Bi4Sb3Te in R3m by ML-r2SCAN+rVV10 -> elastic modulus c33 49 GPa
Rb2BeSiS4 in Fddd by ML-r2SCAN+rVV10 shifted to the HSE06 gap -> threshold energy for direct absorption of 10 per micrometer 5.4 eV
ScZrMg in I4mm by ML-r2SCAN -> D(E_F) 0.9 per eV per atom
Cu5IrMg6 in Cmmm by ML-r2SCAN -> θ_Debye 334 K
ZnRh2O4 in Fd-3m, interstitial H by ML-r2SCAN with HSE06 band edges (remark: further charges may be stable) -> E_c − ε(+/0) 1.0 eV
Ag4Co in I4/mmm by ML-r2SCAN -> net magnetization 0.05 μB per atom
erbium dihydride in Fm-3m by ML-r2SCAN -> optical absorption per unit volume of a small spherical particle in water between 700 and 1350 nm 30 μm²/μm³
C2PTi in P4/mmm by ML-r2SCAN -> solar absorptance at zero transmittance 47 %
CaHgO7P2 in P-1 by ML-r2SCAN shifted to the HSE06 gap -> zero-frequency electronic birefringence Δn(0) 0.05
Ba15Bi11F7Sr6 in P4332 by ML-r2SCAN+rVV10 -> D(E_F) 0.20 per eV per atom
AgAlGeS4 in I-4 by ML-r2SCAN -> highest longitudinal piezoelectric coefficient g 58 mV m/N
Hf2PdSn in Pmmn by ML-r2SCAN -> interband contribution to ε_2 at 1.5 eV 23
Br2H10N2Si2 in C2/m by ML-r2SCAN+rVV10 shifted to the HSE06 gap -> predicted excess of the optical onset over the energy gap 0.23 eV
CsO3ScZn in Pm by ML-r2SCAN shifted to the HSE06 gap -> threshold energy for direct absorption of 1 per micrometer 4.7 eV
Al2Ca4MoPd2Zn15 in Cm by ML-r2SCAN+rVV10 -> highest magnetic moment on any atom 1.3 μ_B